Estimated by a model fitted to DFT

crystal  symmetry  case  theory  remark  result
4H-silicon carbide  -  O(i)-Ag(Si) associate  ML-predicted HSE06 hybrid DFT  shallow levels aren't counted  trap level Et − Ev (−1/0) 0.99 eV
monoclinic HfO2  P21/c  Na on Hf's site next to Sr on Hf's site  ML-estimated HSE06 hybrid DFT  shallow levels aren't counted  trap depth Ec − Et (−3/−1) 4.09 eV